Please note that all values here are machine-learned estimates of the indicated method's results, not actual calculations or measurements. Some random noise has been added.

Turning to the C-B pair (Cᵢ–B(Ge)) in zinc-blende SiGe (modeled as an ordered alloy), the ML-estimated HSE06 binding energy E_b for neutral pair from neutral constituents (energy cost of separating the pair) amounts to about 1.84 eV.
If you need the binding energy Eb (neutral defects, energy cost of separating the pair) for the complex formed by a substitutional Co atom and a substitutional N atom in diamond cubic Si (#227), ML-estimated HSE06 gives 2.1 eV.
Evaluating the interstitial detachment energy (cost of moving the added interstitial far from the cluster, all species neutral) for a vacancy with four In on neighbouring lattice sites in diamond cubic Si (Fd-3m) with a single Ti interstitial attached with ML-estimated HSE06 gives about 1.1 eV.
According to ML-estimated HSE06, the binding energy (positive if they attract) (between neutral defects) for the Mg_{Si}–Sc_{Ge} center in zinc-blende Si0.5Ge0.5 (atomically ordered alloy) equals 1.8 eV.
In ML-estimated HSE06, the association energy (positive = bound) for neutral pair from neutral constituents associated with Li on Ge's site next to interstitial W in diamond-cubic Ge (Fd-3m) is 2.2 eV.
This section concerns substitutional Mg adjacent to Au at an interstitial site in diamond-cubic Ge, whose binding energy Eb for neutral defects (energy released on pairing) in ML-estimated HSE06 is about 2.76 eV.
In this work, the binding energy (positive if they attract) (between neutral defects) for a C interstitial neighboring substitutional Pt on the Ge site in zinc-blende GeSi (alloy in an ordered configuration) at the ML-estimated HSE06 level is 1.1 eV.
In this work, the interstitial trapping energy (energy before capture minus energy after, neutral charge states throughout) for Co at an interstitial site bound to a vacant site bordered by three Te in substitutional positions in diamond cubic elemental silicon at the ML-estimated HSE06 level is about 1.7 eV.
At the ML-estimated HSE06 level, the interstitial trapping energy (energy before capture minus energy after, neutral charge states throughout) for the defect in diamond cubic Si (Fd-3m) made by adding the Pd_i defect to a complex of one vacancy and one Mg on adjoining lattice sites is 2.88 eV.
The interstitial trapping energy that ML-estimated HSE06 assigns to the defect in diamond cubic Si (Fd-3m) made by adding Ru at an interstitial site to a complex of one vacancy and three As on adjoining lattice sites (remark: all defects neutral) is 2.1 eV.
With exchange and correlation described by ML-estimated HSE06, the pair binding energy (energy released on pairing) for neutral pair from neutral constituents for Mg on Ge's site next to interstitial Cr in diamond-cubic Ge (Fd-3m) is 1.8 eV.
Property: trap binding energy (last interstitial only, all species neutral, positive if trapped); system: a dopant-vacancy complex of composition Te4V in elemental silicon-I with Al at an interstitial site attached; ML-estimated HSE06 value: about -0.2 eV.
